formula & symmetry & method & estimated band gap [eV] \\
\hline
MnV5Cl12 & P-3m1 & ML-r2SCAN+U+rVV10 & 2.98 \\